Meanwhile, the ML-estimated C_11 of Mn0.4Sr0.6Al2O4 is 161 GPa.